# Values estimated by a neural network for real and hypothetical materials (not simulated directly)

MoSe₂(0001)/RbLuS₂(101̄4) / ML-r2SCAN+rVV10 (remark: this method failed a lab check) / work of interfacial separation: 0.34 J/m2
niobium lutetium oxide (Nb₆Lu₂O₁₁) in #164, (011̄3) slab / ML-r2SCAN meta-GGA / surface energy: 1.50 J/m2